| Compound | Symmetry | Case | Functional | Remark | Result |
|---|---|---|---|---|---|
| CrAg<sub>2</sub>Ge<sub>4</sub>Au<sub>4</sub> | P6mm | - | ML-r²SCAN | - | Q<sub>LSP</sub> (−ε′/ε″) at 633 nm 0.32 |
| Ca<sub>5</sub>B<sub>3</sub>O<sub>9</sub>F | Pnma | F vacancy defect (Vac<sub>F</sub>), in the growth that favours it most | ML-r2SCAN with HSE06 band edges | further charges may be stable | formation energy E<sub>f</sub> of the defect with charge 0 for a Fermi level at the top of the valence band 1.23 eV |
| TiW<sub>14</sub>Ta | Amm2 | - | ML-r²SCAN | - | energy of formation including the spin-orbit interaction -0.04 eV/atom |
| MnSm<sub>3</sub>SbS<sub>7</sub> | P6<sub>3</sub> | - | ML-r²SCAN | - | energy offset ΔE to the next same-spin valence band 0.009 eV |